Estimates for ideal, clean interfaces

compound	functional	remark	result
Pm-3m YPt3(100) on P-3m1 La2O2Se(01-11)	ML-estimated r2SCAN+rVV10	this method failed a lab check: work of separation	separation work 1.5 J m-2
Zr5Te4 (100) [I4/m] on a ScS (100) [Fm-3m] substrate	ML-estimated r2SCAN+rVV10	-	separation work 0.5 J m-2
Lu2Sn2O7 (110) [Fd-3m] on a LaOF (100) [P4/nmm] substrate	ML-estimated r2SCAN+rVV10	-	separation work 1.3 J m-2
wurtzite-type ZnO (11−20)–Hf (0001) interface	ML-estimated r2SCAN+rVV10	this method failed a lab check: a work of adhesion's change between two substrates	ideal work of separation (W_sep) 3.8 J m-2
TiGa3 (112) [I4/mmm] on a VB2 (10-12) [P6/mmm] substrate	ML-estimated r2SCAN+rVV10	-	separation work 3.5 J m-2
Pt (110) [Fm-3m] on a La2TiO5 (100) [Pnma] substrate	ML-estimated r2SCAN+rVV10	this method failed a lab check: work of separation	separation work 1.9 J m-2
SiO2 (110) (rutile type)–Ag (001) interface	ML-estimated r2SCAN+rVV10	this method failed a lab check: a work of adhesion's change between two substrates	ideal work of separation (W_sep) 0.8 J m-2
ScPt3 (110) [Pm-3m] on a ScAl3 (110) [Pm-3m] substrate	ML-estimated r2SCAN+rVV10	-	separation work 5.6 J m-2
Pbcn CaNb2O6(010) on Ama2 Sr2SnS4(100)	ML-estimated r2SCAN+rVV10	-	separation work 0.6 J m-2
Mo2N (001) [I41/amd] on a Ru (10-10) [P63/mmc] substrate	ML-estimated r2SCAN+rVV10	-	separation work 4.4 J m-2
Sn (101) [I41/amd] on a NiSi2 (111) [Fm-3m] substrate	ML-estimated r2SCAN+rVV10	-	separation work 1.4 J m-2
MgAg (110) [Pm-3m] on a LiPd (10-11) [P-6m2] substrate	ML-estimated r2SCAN+rVV10	-	separation work 2.1 J m-2
Pm-3m Cu3Au(111) on Fm-3m PbSe(111)	ML-estimated r2SCAN+rVV10	this method failed a lab check: work of separation	separation work 0.7 J m-2
I4/mmm TiH2(112) on P4/nmm PbClF(001)	ML-estimated r2SCAN+rVV10	this method failed a lab check: work of separation	separation work 0.6 J m-2
TaN (100) [Fm-3m] on a Rb2S (110) [Fm-3m] substrate	ML-estimated r2SCAN+rVV10	this method failed a lab check: work of separation	separation work 0.7 J m-2
CoCr2O4 (110) [Fd-3m] on a BaZrO3 (110) [Pm-3m] substrate	ML-estimated r2SCAN+rVV10	-	separation work 3 J m-2